Al₃Sc(111)–Ti₂N(110) interface by ML-r²SCAN+rVV10 (remark: this method failed a lab check) → work of separation 2.8 J/m^2